Neither calculated nor measured, every value below is a machine-learned model's estimate of what the named method would find. Some random noise has been added.

Entry for one Mo atom in an interstitial position in the first coordination shell of the Ru interstitial in Si2N2O (Cmc21): ML-predicted HSE06 neutral-pair binding energy = 3.02 eV.
The pairwise binding energy that ML-predicted HSE06 assigns to a single Te atom replacing O paired with the Ge_Zr substitutional defect at nearest-neighbour distance in zircon, ZrSiO4 (remark: all defects neutral) is about 2.62 eV.
With the ML-predicted HSE06 functional, the binding energy for the 1NN complex of Cr occupying one Al site with one Sb atom in place of a host O atom in α-Al2O3 (remark: all defects neutral) works out to about 1.0 eV.
In the ML-predicted HSE06 description of a defect pair in bulk hexagonal BN with one C atom in an interstitial position next to the Ru interstitial (remark: all defects neutral), the pair binding energy is 4.58 eV.
This section concerns a single Hf interstitial directly beside the Bi_Sn substitutional defect in litharge-type SnO, whose complex binding energy (sum of the two neutral formation energies minus that of the neutral pair) in ML-predicted HSE06 is 1.3 eV.
Next is Si at a site normally held by As immediately neighbouring an interstitial Na atom in BAs (F-43m), where ML-predicted HSE06 puts the pair binding strength (energy by which the neutral pair lies below its separate neutral constituents) at 2.04 eV.
For the nearest-neighbour pair of Li at an interstitial site and As at a site normally held by N in cubic BN, ML-predicted HSE06 gives the pair binding energy (neutral charge states, negative if unbound) as -0.23 eV.
We consider Be at a site normally held by Zr next to a single Cu atom replacing Si in ZrSiO4 (I41/amd), for which the ML-predicted HSE06 binding energy (neutral pair relative to its separate neutral parts, positive if bound) is 0.8 eV.
The ML-predicted HSE06 prediction for the binding energy (neutral pair relative to its separate neutral parts, positive if bound) of the nearest-neighbour configuration of C substituting for O and the Zn_Ti substitutional defect in anatase TiO2 is about 2.5 eV.
